Learned estimates of DFT results for materials that may not exist.

## Ca3MgO4 in Cmmm, #65, O vacancy (V_O)
ML-hybrid DFT (HSE06) results
remark: further charges may be stable
transition level above valence band (+1/0): 3.89 eV

## Sc2Pd5Bi3 in Cm, #8, (010) slab
ML-r2SCAN+rVV10 results
surface energy: 1.08 J/m2